amorphous Nb59Co24Mg17 oxide | ML-r²SCAN+rVV10 (remark: a learned potential made the glass) | density ρ 4.56 g/cm3
amorphous boron silicon calcium oxide (Si/(B+Si+Ca) = 0.27, Ca/(B+Si+Ca) = 0.17) | ML-r²SCAN+rVV10 (remark: a learned potential made the glass) | density ρ 2.29 g/cm3